Estimated by a model fitted to DFT

AlN, K substituting for Al next to S substituting for N by ML-HSE06 (remark: shallow levels aren't counted) → transition level below conduction band (+1/0) 4.24 eV